Estimates for ideal, clean interfaces

* TaAs(001) [I4₁md] grown on BaSiF₆(10-10) [R-3m]: surrogate r²SCAN+rVV10 (remark: this method failed a lab check: work of separation) work of separation W_sep 0 J/m2
* Cu₆Sn₅(001) [C2/c] grown on Cu₃Au(110) [Pm-3m]: surrogate r²SCAN+rVV10 work of separation W_sep 2.7 J/m2
* Pd₅B₂(201) [C2/c] grown on V₂C(010) [Pbcn]: surrogate r²SCAN+rVV10 work of separation W_sep 3.9 J/m2
* Hf(10-11) [P6₃/mmc] grown on Mo₅Ge₃(110) [I4/mcm]: surrogate r²SCAN+rVV10 work of separation W_sep 4 J/m2
* Zn(0001) bonded to WSi₂(110): surrogate r²SCAN+rVV10 (remark: this method has passed no lab check, and failed one on pairs that react) work of separation W_sep 2 J/m2
* Fm-3m LaSe(100) on Im-3m Ra(110): surrogate r²SCAN+rVV10 work of separation W_sep 0.7 J/m2
* Ge₂Sb₂Te₅(0001) [P-3m1] grown on HfO₂(100) [Pca2₁]: surrogate r²SCAN+rVV10 work of separation W_sep 0.4 J/m2
* Sn(101) [I4₁/amd] grown on Ru₂B₃(10-11) [P6₃/mmc]: surrogate r²SCAN+rVV10 work of separation W_sep 2.3 J/m2
* Ama2 Sr2GeSe4(010) on I23 Bi12GeO20(110): surrogate r²SCAN+rVV10 work of separation W_sep 0.7 J/m2
* Au(110) [Fm-3m] grown on MgAu(111) [Pm-3m]: surrogate r²SCAN+rVV10 work of separation W_sep 2.8 J/m2
* Ta₂C(01-11) [P-3m1] grown on Ru(0001) [P6₃/mmc]: surrogate r²SCAN+rVV10 work of separation W_sep 4.8 J/m2
* P4/mbm V3B2(110) on Pm-3m HfIr3(100): surrogate r²SCAN+rVV10 work of separation W_sep 6.3 J/m2
* Co(0001) bonded to TiSi(001): surrogate r²SCAN+rVV10 (remark: this method has passed no lab check, and failed one on pairs that react) work of separation W_sep 3.5 J/m2
* Y₃Ge₅(001) [Fdd2] grown on Mg(0001) [P6₃/mmc]: surrogate r²SCAN+rVV10 work of separation W_sep 1.6 J/m2
* PtTe₂(0001) [P-3m1] grown on Ba₂SnO₄(001) [I4/mmm]: surrogate r²SCAN+rVV10 (remark: this method failed a lab check: work of separation) work of separation W_sep 0.3 J/m2
* Co₂MnSi(110) [Fm-3m] grown on BaHI(001) [P4/nmm]: surrogate r²SCAN+rVV10 (remark: this method failed a lab check: work of separation) work of separation W_sep 0.4 J/m2
* P-6m2 WC(11-20) on P312 SrGeTeO6(0001): surrogate r²SCAN+rVV10 (remark: this method failed a lab check: work of separation) work of separation W_sep 1 J/m2
* Co₂MnGe(111) [Fm-3m] grown on NbGe₂(10-10) [P6₂22]: surrogate r²SCAN+rVV10 work of separation W_sep 4.1 J/m2
* MoGe₂(001) [Pnma] grown on Hf₂S(10-12) [P6₃/mmc]: surrogate r²SCAN+rVV10 work of separation W_sep 4 J/m2
* K(110) on BeAl2O4(101) (olivine structure): surrogate r²SCAN+rVV10 (remark: this method failed a lab check: a work of adhesion's change between two substrates) work of separation W_sep 0.8 J/m2
* Fd-3m C(111) on F-43m BeS(110): surrogate r²SCAN+rVV10 work of separation W_sep 1.8 J/m2
* TaTe₂(20-1) [C2/m] grown on LaFeO₃(110) [Pnma]: surrogate r²SCAN+rVV10 (remark: this method failed a lab check: work of separation) work of separation W_sep 0.6 J/m2
* LiZn(100) [Fd-3m] grown on LaRh(001) [Cmcm]: surrogate r²SCAN+rVV10 work of separation W_sep 1.7 J/m2
* Ga(001) [Cmce] grown on AlSb(111)B [F-43m]: surrogate r²SCAN+rVV10 (remark: this method failed a lab check: work of separation) work of separation W_sep 1.3 J/m2
* C(0001) [P6₃/mmc] grown on MgAu(100) [Pm-3m]: surrogate r²SCAN+rVV10 work of separation W_sep 0.8 J/m2
* P6/mmm ZrB2(0001) on Pmmn Cu3Sn(100): surrogate r²SCAN+rVV10 work of separation W_sep 3.5 J/m2
* HfB₁₂(100) [Fm-3m] grown on Ba₃SnO(110) [Pm-3m]: surrogate r²SCAN+rVV10 work of separation W_sep 1.3 J/m2
* AlTi₄N₃(0001) [P6₃/mmc] grown on AgLaOS(001) [P4/nmm]: surrogate r²SCAN+rVV10 (remark: this method failed a lab check: work of separation) work of separation W_sep 2.6 J/m2
* NdPt₂(100) [Fd-3m] grown on Gd₂BiO₂(001) [I4/mmm]: surrogate r²SCAN+rVV10 work of separation W_sep 3.2 J/m2
* Pm-3m LaPd3(111) on Cm InGa3N4(010) [wurtzite (11-20)]: surrogate r²SCAN+rVV10 (remark: this method failed a lab check: work of separation) work of separation W_sep 2.1 J/m2
* TbHg(100) [Pm-3m] grown on GaAs(100) [F-43m]: surrogate r²SCAN+rVV10 (remark: this method failed a lab check: work of separation) work of separation W_sep 2.9 J/m2
* V₂GaC(0001) [P6₃/mmc] grown on Nb₅N₆(0001) [P6₃/mcm]: surrogate r²SCAN+rVV10 work of separation W_sep 2.2 J/m2